Estimates, from a fitted model

Columns: ML-estimated work function φ [electronvolts]; ML-estimated heat conductivity [W/(m K)]; ML-estimated volume per atom [Å³]
Ni0.94Co0.06 intermetallic 5.04 122 10.91
B2Co (space group #225) 5.12 45.6 7.50
SnAs2Se6 5.19 1.25 26.3
Na4MgC6Se6N6 4.80 1.46 21.2
Sc0.3Al0.7B2 (scandium aluminum boride) 4.45 83 8.98
SnCaS2 (tin calcium sulfide) 4.21 1.65 24.0
ErAl3Ge3 (erbium aluminum germanide) 4.13 18.3 20.8
SrIn4 intermetallic 3.60 16.7 28.3
Zn0.95Sn1.05N2 (zinc tin nitride) 4.87 31.8 13.52
GdN6 (gadolinium nitride) 4.60 3.36 14.08
Cs2Se 2.35 0.78 44.1
Sn0.9In0.1 intermetallic 4.22 25.6 27.1
CH6NGeI3 4.76 1.11 19.19
Zn1.57Sn0.43N2 (zinc tin nitride) 4.64 19.1 12.21
Fe0.9Ag0.1 intermetallic 3.98 36.3 12.69
V0.05Sc0.95Sb2 (vanadium scandium antimonide) 4.41 11.7 23.7
La0.9Sr0.1MnO3 (lanthanum strontium manganese oxide) 4.38 6.6 12.04
F6ORhSc2 5.09 2.87 12.57
SnPt2S6 (tin platinum sulfide) 5.32 16.9 19.73
CH5As2SnBr3 4.76 0.97 19.74
Mn7Sn3 intermetallic 4.31 3.67 16.27
SbPd3O4 4.99 4.89 13.14
Dy0.85Pr0.15 3.15 8.1 31.6
Zn1.15Sn0.85N2 (zinc tin nitride) 4.51 24.2 12.93